Machine-learning estimates, not calculations

When ZrW₂(100) deposited on WO₃(001) is calculated with estimated r2SCAN+rVV10 (remark: this method failed a lab check: work of separation), the work of separation is 3.2 J/m^2. We ran estimated r2SCAN+rVV10 on FeRh(110) deposited on cubic CsPbBr₃(100) (remark: this method failed a lab check: work of separation) and found that its work of separation is 1.16 J/m^2. We ran estimated r2SCAN+rVV10 on Be(0001) on Ta₂C(0001) (anti-CdI2 structure) (remark: this method has passed no lab check, and failed one on pairs that react) and found that its work of separation is 4.64 J/m^2. When Ag(111) on ScPO4(100) (zircon structure) is calculated with estimated r2SCAN+rVV10 (remark: this method failed a lab check: a work of adhesion's change between two substrates), the work of separation is 0.56 J/m^2. We ran estimated r2SCAN+rVV10 on Y₂Si₂O₇(110) deposited on Ba₂ZnO₃(001) and found that its work of separation is 1.41 J/m^2. We ran estimated r2SCAN+rVV10 on Ta₂Se₃(101̄) deposited on LaSn₃(110) and found that its work of separation is 0.87 J/m^2. When P63/mmc C(0001) on Fm-3m Pt(100) is calculated with estimated r2SCAN+rVV10, the work of separation is 0.57 J/m^2. When Nb(100) deposited on TmIn₃(100) is calculated with estimated r2SCAN+rVV10, the work of separation is 3.43 J/m^2. We ran estimated r2SCAN+rVV10 on Ag₂BaS₂(0001) deposited on trigonal Pr₂O₃(0001) and found that its work of separation is 0.79 J/m^2. When NiB(010) deposited on Ti(101̄1) is calculated with estimated r2SCAN+rVV10, the work of separation is 4.29 J/m^2. We ran estimated r2SCAN+rVV10 on NiGe(011) deposited on TaN(101̄0) [P6̄2m] and found that its work of separation is 3.24 J/m^2. We ran estimated r2SCAN+rVV10 on Pm-3m TbMg(100) on Pm-3m LaPd3(100) and found that its work of separation is 3.45 J/m^2. When Os(0001) deposited on SiO₂(101) [I4̄2d] is calculated with estimated r2SCAN+rVV10 (remark: this method failed a lab check: work of separation), the work of separation is 2.22 J/m^2. We ran estimated r2SCAN+rVV10 on Al(001) on IrO₂(100) (rutile structure) (remark: this method has passed no lab check, and failed one on pairs that react) and found that its work of separation is 4.82 J/m^2. We ran estimated r2SCAN+rVV10 on Fm-3m KF(100) on P63/mmc GaS(0001) and found that its work of separation is 0.2 J/m^2. We ran estimated r2SCAN+rVV10 on Pa(101) deposited on monoclinic MoO₂(100) and found that its work of separation is 3.64 J/m^2. When NiSi(001) deposited on YbIn(100) is calculated with estimated r2SCAN+rVV10, the work of separation is 2.5 J/m^2. When ZrIr₃(100) deposited on Zr₃Te(100) is calculated with estimated r2SCAN+rVV10, the work of separation is 4.8 J/m^2. We ran estimated r2SCAN+rVV10 on P42/mnm MoO2(100) on C2/c Bi2Se3O10(100) (remark: this method failed a lab check: work of separation) and found that its work of separation is 0.53 J/m^2. When TmOI(001) deposited on V₂Se₉(110) is calculated with estimated r2SCAN+rVV10, the work of separation is 0.15 J/m^2. When Fd-3m Bi2Ru2O7(110) on Ama2 Sr2SnS4(010) is calculated with estimated r2SCAN+rVV10 (remark: this method failed a lab check: work of separation), the work of separation is 0.96 J/m^2. When Cr₂AlC(0001) deposited on CoPt(001) is calculated with estimated r2SCAN+rVV10, the work of separation is 5.65 J/m^2. When MnSb(101̄0) deposited on Nb₂Se(001) is calculated with estimated r2SCAN+rVV10, the work of separation is 0.99 J/m^2. We ran estimated r2SCAN+rVV10 on TiC(100) deposited on CsICl₂(112̄0) (remark: this method failed a lab check: work of separation) and found that its work of separation is 0.23 J/m^2.